Estimated by a model fitted to DFT

surrogate HSE06 run on zincblende ZnTe, C–Fe complex (C_Te–Fe_i) (remark: shallow levels aren't counted) finished: acceptor ionization energy (0/−) = 1.08 eV
ML-predicted HSE06 run on cubic In2O3, Mo–Nb complex (Mo_In–Nb_In) finished: E_bind (Fermi level at the host's own trapped hole's level, energy cost of separating the pair) = -1.69 eV
ML-predicted HSE06 run on C (Fd-3m), Li on C's site next to Si on C's site finished: E_bind (neutral defects, energy cost of separating the pair) = 2 eV
surrogate HSE06 run on zinc-blende SiGe (F-43m), O on Si's site next to O on Si's site, an ordered alloy finished: E_bind (O_Si⁻ + O_Si⁰ -> (O_Si-O_Si)⁻, energy cost of separating the pair) = 1.15 eV
estimated HSE06 run on diamond cubic Si (Fd-3m), In on Si's site next to Pd on Si's site finished: E_bind (neutral defects, energy cost of separating the pair) = 1.21 eV
ML-estimated r2SCAN run on BN (#216), interstitial Pd diffusion, zinc-blende, +1 charge state finished: migration barrier = 1.08 eV
ML-predicted HSE06 run on 4H-SiC (#186), Lu–Sr complex (Lu_C–Sr_C) (remark: shallow levels aren't counted) finished: charge-state transition level (4+/3+) referenced to the VBM = 0.09 eV
ML-predicted HSE06 run on zinc-blende GaP (F-43m), Hf on Ga's site next to a vacancy of Ga finished: E_bind (Hf_Ga⁺ + V_Ga²⁻ -> (Hf_Ga-V_Ga)⁻, energy cost of separating the pair) = 0.97 eV
ML-predicted HSE06 run on alpha-quartz GeO2 (P3121), O on Ge's site next to interstitial Cu finished: E_bind (O_Ge⁻ + Cu_i⁺ -> (O_Ge-Cu_i)⁰, energy cost of separating the pair) = 3.19 eV
ML-r2SCAN run on SiO2 (#154), interstitial B diffusion, α-quartz, +1 charge state finished: migration barrier = 1.43 eV
surrogate HSE06 run on rhombohedral perovskite LaAlO3, Sr–Mn complex (Sr_La–Mn_i) (remark: shallow levels aren't counted) finished: charge-state transition level (+/0) referenced to the VBM = 2.94 eV
estimated HSE06 run on rutile (TiO2), P–F complex (P_Ti–F_i) finished: E_bind (P_Ti⁺ + F_i⁰ -> (P_Ti-F_i)⁺, energy cost of separating the pair) = 0.19 eV